## bilayer TaReTe4
ML-r²SCAN+rVV10 results
remark: this method failed a lab check
work of adhesion (W_ad): 0.347 J m⁻²

## Al2FeSi2 [P4/mmm, No. 123], (112) facet
ML-r²SCAN results
E_surf: 1.23 J m⁻²

## Cu2S3I2 [R-3m, No. 166]
ML-r²SCAN+rVV10 results
formation energy per atom: -0.08 eV/atom

## LiAlH4 [P21/c, No. 14], point defect H_i
ML-r²SCAN with HSE06 band edges results
remark: further charges may be stable
(+/0) defect level above the top of the valence band: 3.36 eV

## MgNiIr [Imma, No. 74], (001) facet
ML-r²SCAN results
vacuum work function: 4.21 eV

## Sr6P2ON [C2/m]
ML-r²SCAN+rVV10 results
ħω_p: 1.74 eV

## AlTaO4 [C2/m, No. 12]
ML-r²SCAN results
shear modulus μ: 86 GPa

## ScCu/InAlAs2(001) interface
ML-r²SCAN results
specific interfacial energy: -0.79 J m⁻²

## Sn6IrMg2 [P21/c, No. 14]
ML-r²SCAN results
ħω_p: 3.37 eV

## Zn(0001) deposited on tetragonal zirconia-type HfO2(101)
ML-r²SCAN+rVV10 results
remark: this method failed a lab check
separation work: 0.57 J m⁻²

## ZnCu5N6 [C2/m, No. 12], (101) facet
ML-r²SCAN results
vacuum work function: 4.84 eV

## Ca2SnO2S2 [C2/m, No. 12], vacancy-mediated Ca self-diffusion, ion charge: 2, path: the easiest
ML-HSE06 on a learned potential's paths results
migration energy barrier: 0.94 eV